Neural-network predictions for materials that may not exist:

We ran an ML model of the study of a defect (r²SCAN+rVV10, against HSE06's band edges) on Sn on C's site in RbScAl4CTeSe5 [Cm] (remark: further charges may be stable) and found that its defect's formation energy in mid-gap, under the growth that favours it is 1.58 eV.
When the lithium interstitial (Li<sub>i</sub>) in La1 Lu1 O5 Si1 [P2<sub>1</sub>/c] is calculated with an ML model of the study of a defect (r²SCAN, against HSE06's band edges) (remark: further charges may be stable), the defect's formation energy in mid-gap, under the growth that favours it is 0.03 eV.
When P on S's site in MgZnS2 [Pmn21] is calculated with an ML model of the study of a defect (r²SCAN+rVV10, against HSE06's band edges) (remark: further charges may be stable), the defect's formation energy in mid-gap, under the growth that favours it is 1.12 eV.
We ran ML-r²SCAN+rVV10 with HSE06 band edges on selenium on the tungsten site (SeW) in O3 S2 Se1 W3 [Cm] (at the defect's most favorable μ limit) (remark: further charges may be stable) and found that its formation energy with Fermi level in mid gap is 4.62 eV.
When a lanthanum vacancy defect (Va<sub>La</sub>) in La3 O16 V4 Y1 [R3m] (at the defect's most favorable μ limit) is calculated with ML-r²SCAN with HSE06 band edges (remark: further charges may be stable), the formation energy with Fermi level in mid gap is 3.64 eV.
We ran an ML model of the study of a defect (r²SCAN, against HSE06's band edges) on substitutional vanadium on the zinc site in Sb12 Sn5 Zn6 [I-43m] (remark: further charges may be stable) and found that its defect's formation energy in mid-gap, under the growth that favours it is 1.52 eV.
When a fluorine vacancy defect (VF) in Ba1 Cs1 F8 Na1 Si1 [Immm] (at the defect's most favorable μ limit) is calculated with ML-r²SCAN with HSE06 band edges (remark: further charges may be stable), the formation energy with Fermi level in mid gap is -0.32 eV.
We ran ML-r²SCAN with HSE06 band edges on substitutional antimony on the selenium site (SbSe) in ordered CuInSe<sub>0.5</sub>S<sub>1.5</sub> [C2] (at the defect's most favorable μ limit) (remark: further charges may be stable) and found that its formation energy with Fermi level in mid gap is 1.20 eV.
When substitutional nitrogen on the oxygen site (NO) in Dy2 O1 S2 [P2<sub>1</sub>/c] (at the defect's most favorable μ limit) is calculated with ML-r²SCAN with HSE06 band edges (remark: further charges may be stable), the formation energy with Fermi level in mid gap is 0.64 eV.
When a native germanium interstitial (Ge<sub>i</sub>) in Ge1 O4 Po1 [I4<sub>1</sub>/amd] is calculated with an ML model of the study of a defect (r²SCAN, against HSE06's band edges) (remark: further charges may be stable), the defect's formation energy in mid-gap, under the growth that favours it is 2.92 eV.
We ran ML-r²SCAN+rVV10 with HSE06 band edges on substitutional nitrogen on the selenium site (NSe) in Co1 Mn1 Na1 Rb1 Se3 [C2/c] (at the defect's most favorable μ limit) (remark: further charges may be stable) and found that its formation energy with Fermi level in mid gap is 2.40 eV.
When H on S's site in C12H12CdN4O5S [P-1] (in the growth that favours it most) is calculated with ML-r²SCAN with HSE06 band edges (remark: further charges may be stable), the formation energy with Fermi level in mid gap is 3.00 eV.